Within an ML model of a dielectric-dependent hybrid + spin-orbit coupling, the KSbO3/PbSnO3 heterojunction, (001) orientation, at the in-plane lattice constant of Ba0.5Pb0.5HfO3 (remark: this method failed a lab check) is found to have an Ev(KSbO3) - Ev(PbSnO3) of -0.49 eV.